Estimated by a model fitted to DFT

Task: estimate the ML-estimated HSE06 result for the W_Si–V_Si complex in charge state -2 in 3C-SiC.
Answer: migration energy 4.07 eV

Q: What does estimated r2SCAN give for Cd migration by the vacancy mechanism in HfO2 in Pca21 (polar orthorhombic, on Hf's site, paired with a vacancy of Hf, charge -6)?
A: The rate-limiting migration barrier is 2.38 eV.